Estimates for ideal, clean interfaces

When a cubic Sc₃InN (111)/hexagonal GaN (0001)A junction is calculated with estimated r2SCAN+rVV10 (remark: this method failed a lab check: work of separation), the work per unit area to separate the interface into two free surfaces is 4.56 J/m2.

When Sc₂Si₂O₇ (110) (thortveitite type) covered by Hf (0001) is calculated with estimated r2SCAN+rVV10 (remark: this method failed a lab check: a work of adhesion's change between two substrates), the reversible work per unit area to separate the interface into two free surfaces is 1.56 J/m2.

We ran estimated r2SCAN+rVV10 on a tetragonal MoSi₂ (101)/cubic CaF₂ (110) junction (remark: this method failed a lab check: work of separation) and found that its work per unit area to separate the interface into two free surfaces is 0.53 J/m2.

We ran estimated r2SCAN+rVV10 on a tetragonal Ta₅Si₃ (110)/cubic MgAu (100) junction and found that its work per unit area to separate the interface into two free surfaces is 3.09 J/m2.

When a tetragonal V₈N (100)/hexagonal Zr₃Al₃C₅ (0001) junction is calculated with estimated r2SCAN+rVV10, the work per unit area to separate the interface into two free surfaces is 3.56 J/m2.

When a tetragonal FePt (001)/tetragonal TiGa₃ (001) junction is calculated with estimated r2SCAN+rVV10, the work per unit area to separate the interface into two free surfaces is 5.13 J/m2.

We ran estimated r2SCAN+rVV10 on Fm-3m BaSe(100) on P4/nmm NaMgAs(001) and found that its work per unit area to separate the interface into two free surfaces is 0.36 J/m2.

When a cubic HoTl (110)/cubic Ta (110) junction is calculated with estimated r2SCAN+rVV10, the work per unit area to separate the interface into two free surfaces is 3.11 J/m2.